At the ML-r2SCAN level, Ba3MgPt4 in No. 166 shows a universal elastic anisotropy (AU) of 1.05.
According to ML-r²SCAN+rVV10, trigonal SrSb2O6(10-11)/wurtz-stannite Cu2HgSiS4(110) has a minimum interfacial distance of 1.99 Å.
At the ML-r²SCAN+rVV10 with HSE06 band edges level, orthorhombic Fe3C(110)/chalcopyrite MgSnP2(110) (remark: this method failed a lab check) shows a p-SBH of 1.26 eV.
At the ML-r2SCAN level, Au5ZnSn in P4/mmm shows an ε2^inter(0.5 eV) of 89.